Machine-learning estimates, not calculations

| Formula | Method | Remark | Work of separation [J/m²] |
|---|---|---|---|
| hexagonal Ta2AlC(0001) grown on trigonal Ti6O(0001) | ML-r²SCAN+rVV10 | - | 5.6 |
| cubic SrSe(100) grown on cubic BP(110) | ML-r²SCAN+rVV10 | - | 0.41 |
| orthorhombic HfSi(001) grown on hexagonal NiSb(10-10) | ML-r²SCAN+rVV10 | - | 1.69 |
| Fm-3m VN(100) on Pmc21 AlInN2(010) [wurtzite (10-10)] | ML-r²SCAN+rVV10 | this method failed a lab check: work of separation | 1.73 |
| rhombohedral RbHoS2(0001) grown on rhombohedral MoS2(0001) | ML-r²SCAN+rVV10 | - | 0.23 |
| cubic AlAs(110) grown on cubic PtP2(100) | ML-r²SCAN+rVV10 | - | 1.7 |
| I41md NbAs(001) on I41/amd Zr9S2(001) | ML-r²SCAN+rVV10 | - | 4.25 |
| rhombohedral Ni3C(10-14) grown on orthorhombic Nb2B3(010) | ML-r²SCAN+rVV10 | - | 5.35 |